* Zn12Au3Zr in No. 123: ML-r²SCAN formation energy -0.16 eV per atom
* Ba4Ag6F19 in No. 197: ML-r²SCAN formation energy -2.52 eV per atom
* OsSbO4 in No. 4: ML-r²SCAN formation energy -1.21 eV per atom
* Rb3CeSc2S6 in No. 12: ML-r2SCAN+rVV10 formation energy -2.06 eV per atom
* Sc2Zr2Co2Ni5 in P-42m: ML-r²SCAN formation energy -0.32 eV per atom
* Rb2SnClBr3 in I4mm: ML-r2SCAN+rVV10 formation energy -1.58 eV per atom
* K8LiTe in No. 141: ML-r2SCAN+rVV10 formation energy -0.29 eV per atom
* Ce5Hf2O12 in No. 8: ML-r2SCAN+U formation energy -3.87 eV per atom